Surrogate-model predictions

ML-HSE06 predicts that C on O's site next to K on Hf's site in HfSiO4 (I41/amd) (remark: shallow levels aren't counted) has a transition level above valence band (-1/-2) of 4.3 eV.